Surrogate-model predictions

Formula	System	Functional	Eb for Fermi level at the host's own trapped hole's level (positive = bound) [eV]
m-HfO2	Se–Li complex (Se_O–Li_i)	surrogate HSE06	-1.61